Machine-learning estimates, not calculations

Q: What does ML-predicted HSE give for the Lu(Hf)-Se(O) complex in m-hafnium dioxide?
A: The pair binding energy ((Lu(Hf)–Se(O))⁷⁺ formed from Lu(Hf)⁻ + Se(O)⁸⁺, > 0 is attractive) is 1.89 eV.

Task: estimate the surrogate HSE result for the Ti(Si)-Zn(Si) complex in 4H-carborundum (P6₃mc).
Answer: pair binding energy ((Ti(Si)–Zn(Si))⁰ formed from Ti(Si)⁰ + Zn(Si)⁰, > 0 is attractive) 0.13 eV

Q: What does ML-HSE give for the S(N)-Fᵢ complex in GaN (gallium(III) nitride)?
A: The pair binding energy ((S(N)–Fᵢ)²⁺ formed from S(N)⁺ + Fᵢ⁺, > 0 is attractive) is -0.28 eV.